Surrogate-model predictions

Crystal; Theory; Remark; Work of separation per unit area [J/m2]
Im-3m W(110)/Pnma Ni2Si(001); ML-r2SCAN+rVV10; -; 4.87
Pm-3m ScPt(110)/Fm-3m CaF2(111); ML-r2SCAN+rVV10; this method failed a lab check: work of separation; 0.88
P4_2/mnm MgF2(101)/Cmc2_1 Al4CO4(010); ML-r2SCAN+rVV10; -; 1.34
Fm-3m Th(100)/P2_13 RuSi(100); ML-r2SCAN+rVV10; this method failed a lab check: work of separation; 3.74
P6_3/mcm Y5Si3(10-10)/I4_1/amd Mo2N(001); ML-r2SCAN+rVV10; -; 3.07
I4/mmm Tb2O2Te(101)/R-3m Sr2NBr(0001); ML-r2SCAN+rVV10; -; 0.38
P6_3/mmc PdTe(0001)/Fm-3m Fe3Si(110); ML-r2SCAN+rVV10; -; 2.48
Fm-3m Rh(110)/Cmc2_1 HfGeTe4(010); ML-r2SCAN+rVV10; this method failed a lab check: work of separation; 2.21